formula & symmetry & method & predicted smallest direct gap [eV] \\
\hline
Ra$_2$LaBiO$_6$ & No. 148 & ML-HSE06 & 3.89 \\